Estimated by a model fitted to DFT

[ML-estimated r²SCAN+rVV10] I4/mcm CuAl2(110) on R-3m BaGeF6(11-20) (remark: this method failed a lab check: work of separation): separation work = 0.6 J/m^2
[ML-estimated r²SCAN+rVV10] Lu(10-11) grown on Y5Si3(10-10): separation work = 2.5 J/m^2
[ML-estimated r²SCAN+rVV10] Cu2SnTe3(010) grown on CuInO2(01-12) (remark: this method failed a lab check: work of separation): separation work = 0.8 J/m^2
[ML-estimated r²SCAN+rVV10] Ni2Ge(101) grown on Nb5Se4(110): separation work = 1.9 J/m^2
[ML-estimated r²SCAN+rVV10] Sn(100) coating on OsO2(110) (remark: this method has passed no lab check, and failed one on pairs that react): ideal work of separation (W_sep) = 1.8 J/m^2
[ML-estimated r²SCAN+rVV10] P4/mmm CuAu(110) on Pna21 ZnGeN2(100) (remark: this method failed a lab check: work of separation): separation work = 2 J/m^2
[ML-estimated r²SCAN+rVV10] In(110) grown on CuMnAs(001): separation work = 2.1 J/m^2
[ML-estimated r²SCAN+rVV10] Cmc21 Sr2Nb2O7(010) on Fd-3m Co3O4(110): separation work = 1.2 J/m^2
[ML-estimated r²SCAN+rVV10] P42/mnm TaO2(110) on P-3m1 Co2AlSi2(0001): separation work = 1.6 J/m^2
[ML-estimated r²SCAN+rVV10] WS2(0001) grown on YOF(01-12): separation work = 0.3 J/m^2
[ML-estimated r²SCAN+rVV10] Fm-3m ScSb(100) on P-3m1 PdTe2(0001): separation work = 0.6 J/m^2
[ML-estimated r²SCAN+rVV10] P42/mnm SnO2(100) on P21/c LaTaO4(100): separation work = 0.9 J/m^2
[ML-estimated r²SCAN+rVV10] Ni2Si(100) grown on Mo(100): separation work = 5.1 J/m^2
[ML-estimated r²SCAN+rVV10] Fm-3m Co2MnAl(111) on Im-3m Cr(100): separation work = 4.4 J/m^2
[ML-estimated r²SCAN+rVV10] Ta2Ni(110) grown on MgSiAs2(001) (remark: this method failed a lab check: work of separation): separation work = 3.3 J/m^2
[ML-estimated r²SCAN+rVV10] Fe3Al2Si4(010) grown on Hf(10-11): separation work = 4 J/m^2
[ML-estimated r²SCAN+rVV10] IrO2(101) grown on ZrTe(10-11): separation work = 4.2 J/m^2
[ML-estimated r²SCAN+rVV10] RbLaO2(0001) grown on PbTi3O7(001): separation work = 0.6 J/m^2
[ML-estimated r²SCAN+rVV10] PdGe(011) grown on PtSi(100): separation work = 2.8 J/m^2
[ML-estimated r²SCAN+rVV10] Pm-3m MgPd(100) on P6/mmm TiB2(10-11): separation work = 3.1 J/m^2
[ML-estimated r²SCAN+rVV10] Hf3AlN(010) grown on TiH2(101): separation work = 2.7 J/m^2
[ML-estimated r²SCAN+rVV10] P63/mmc Sm(0001) on Pnma PtGe(001): separation work = 3.2 J/m^2
[ML-estimated r²SCAN+rVV10] Pt2Si(112) grown on TaO2(100): separation work = 1.1 J/m^2
[ML-estimated r²SCAN+rVV10] Ca(110) grown on AlInN2(110) [wurtzite (10-10)] (remark: this method failed a lab check: work of separation): separation work = 2.4 J/m^2
[ML-estimated r²SCAN+rVV10] Pm-3n Nb3Au(100) on Fm-3m KF(100) (remark: this method failed a lab check: work of separation): separation work = 0.9 J/m^2
[ML-estimated r²SCAN+rVV10] NdS(100) grown on PdCoO2(01-15): separation work = 2.8 J/m^2
[ML-estimated r²SCAN+rVV10] Fm-3m PbTe(110) on Cmc21 HfGeTe4(010): separation work = 0.3 J/m^2
[ML-estimated r²SCAN+rVV10] CaMg2Sb2(0001) grown on Tl2O(0001): separation work = 0.4 J/m^2
[ML-estimated r²SCAN+rVV10] Mo(110) coating on MgWO4(−111) (remark: this method failed a lab check: a work of adhesion's change between two substrates): ideal work of separation (W_sep) = 1.8 J/m^2
[ML-estimated r²SCAN+rVV10] Pt(111) grown on Sr3V2O8(01-12) (remark: this method failed a lab check: work of separation): separation work = 0.9 J/m^2
[ML-estimated r²SCAN+rVV10] Ru2B3(10-12) grown on YbSi2(11-20): separation work = 3 J/m^2
[ML-estimated r²SCAN+rVV10] Pt(001) coating on O-terminated PtCoO2(01−11) (remark: this method has passed no lab check, and failed one on pairs that react): ideal work of separation (W_sep) = 2.3 J/m^2